Estimates, from a fitted model

# ML-estimated elastic modulus [GPa]
Hf0.75Ti0.25 = 130
Hf2LaN = 140
PH6C2SB3O4 = 23
Ag2O0.87Se0.13 = 35
V0.04Pt0.96 = 180
Ge2As2O = 50
Ca4Ge3H2O11 = 100
Sm2Ti2S7 = 100
Sn6Fe4Al12Pt5Dy5 = 150
NiScC2 = 250
Sn2Ce = 90
Ge2Cr = 210
RbB6 = 260
PbAg3 = 60
Pb0.94Hg0.06 = 27
HfScTaNbVC5 = 430
Co0.47Cu0.53 = 160
Rb4Cu4S7O27 = 51
Pr2Dy4Hf2S13 = 100
RhC2 = 250
RhMgC = 150
ErYb2C2 = 100
BiNiSO = 90
SrLi4 = 10